Estimates, from a fitted model

Columns: ML-estimated E_g [eV]; ML-estimated bulk modulus [GPa]; ML-estimated Knoop hardness [GPa]
Ga0.88In0.12As is 1.23 71 6.0
CsPbBr2.8Cl0.2 is 2.38 15.5 0.41
KInO2 is 3.81 98 3.6
Sr1.9Be0.1SiTe2S2 is 2.06 37.4 2.3
Zr2ScCuSe6 is 0.74 55 2.8
TlZnP3S6 is 2.42 20.7 1.3
Cu(IMnO)2 is 2.38 36.7 2.6
Zr1.98Hf0.02Se0.98S3.02 is 1.55 37.8 2.3
Pb1.2Cd1.8FeSe4Cl is 1.30 36.2 1.4
NaErSeO is 3.75 65 2.9
Gd(InO2)3 is 3.29 163 9
Er4O4Se3 is 1.82 96 5.5
OAs is 3.34 15.5 1.9
NiSr0.1Pb0.9O3 is 1.45 161 6.9
NaCr5O8 is 2.59 177 15
Mo0.995Re0.005S2 (space group P63/mmc) is 1.82 53 5.7